| crystal | space group | theory | energy of formation [eV/atom] |
|---|---|---|---|
| Sr12NbZn4Ni4Pd9 | F-43m | ML-DFT-r2SCAN | -0.37 |